Rough figures, taken from calculations and perturbed at random

Q: What does approximate HSE06 give for La replacing a Hf atom paired with a Si atom occupying a Hf site in HfSiO4 in I41/amd?
A: The -1/-2 ionization level above the VBM is 5.46 eV.

Q: What does approximate HSE06 give for a nearest-neighbor pair of a H_i interstitial and substitutional silicon on the zirconium sublattice in m-ZrO2?
A: The binding energy (attraction positive) for Si_Zr(0) + H_i(+1) → Si_Zr–H_i(+1) is 0.34 eV.

Task: estimate the approximate HSE06 result for the O-on-N substitution adjacent to a vacancy left by a missing Si atom in β-Si3N4 (remark: O_N–v_Si can rearrange into a lower defect; the host may rearrange around O_N(-3); some electrons of O_N(-3) may be the host's own; v_Si(-4) may not be converged; v_Si can rearrange into a lower defect).
Answer: binding energy (positive if they attract) (Fermi level at the conduction band's bottom) -0.13 eV

Q: What does approximate HSE06 give for a nearest-neighbor pair of a P_In substitution and an O_P substitution in zinc-blende InP?
A: The binding energy (positive if they attract) (O_P(+1) + P_In(+2) → O_P–P_In(+3)) is 1.02 eV.